# Estimates from a network trained on simulations

Ca<sub>2</sub>Pd<sub>5</sub>Rh<sub>3</sub>SbY<sub>2</sub> (#5) / ML-r2SCAN / magnetic moment per atom: 0.000 μ_B/atom
IrTe7Se32 (P1), at 300 K / ML-r²SCAN+rVV10 / tunnelling contribution as a percentage of thermal conductivity: 23.9
Nb<sub>5</sub>Ge<sub>3</sub>(101)/Pt<sub>2</sub>Ge<sub>3</sub>(100) interface / ML-r²SCAN+rVV10 / closest atomic contact across the interface: 2.46 Å
BaZn21In14CuSi14 (Pmc21) / ML-r2SCAN / position of the lowest plasmon resonance: 13.1 eV
As<sub>4</sub>BGa<sub>3</sub> (#215) / ML-r2SCAN / estimated direct band gap: 1.12 eV
GaMoO<sub>6</sub>Sn (#102) / ML-PBEsol+U / highest thickness coupling coefficient k_t²: 0.09 %
CsPS<sub>2</sub>Se (#123) / ML-r²SCAN+rVV10 / constant-volume specific heat capacity at 298 K: 0.363 kJ/(kg K)
GeNi<sub>2</sub>SiTa<sub>4</sub>Zr<sub>4</sub> (#8) / ML-r2SCAN / Im ε<sub>inter</sub> at ħω = 2 eV: 21.2
Al<sub>3</sub>Ge<sub>3</sub>ILi<sub>4</sub>O<sub>12</sub> sodalite / ML-r2SCAN / F<sub>vib</sub> including zero-point energy at 600 K: -25 meV atom⁻¹
RbLiTlI3 (P21/m), at 300 K / ML-r²SCAN+rVV10 / thermal diffusivity due to phonons: 0.333 mm²/s
CrMn2Pd (I4/mmm) / ML-r2SCAN / DOS(E<sub>F</sub>): 0.428 per eV per atom
U3Ti2Ge4 (C2/m) / ML-r2SCAN / Im ε<sub>inter</sub> at ħω = 1 eV: 30.4
B<sub>2</sub>Ru<sub>2</sub>S<sub>6</sub>Se (#43) / ML-r²SCAN+rVV10 / density of states effective mass of holes: 4.1 m0
B<sub>6</sub>IrW (#38) / ML-r2SCAN / binding energy per atom relative to free atoms (SOC included): 6.67 eV atom⁻¹
La2Pr2Mg2Zn3Cu3 (P-42m) / ML-r2SCAN / volume-normalised absorption cross-section of a small spherical particle in water over 700–1350 nm: 5.26 μm²/μm³
AgBCa (#129) / ML-r2SCAN / Im ε<sub>inter</sub> at ħω = 1.5 eV: 12.8